Q: What does ML-r2SCAN with HSE06 band edges give for the F_Se defect in CuLaSe2 (space group No. 156) (growth conditions giving the lowest defect formation energy) (remark: further charges may be stable)?
A: The defect formation energy E^f for a mid-gap Fermi level is 1.68 eV.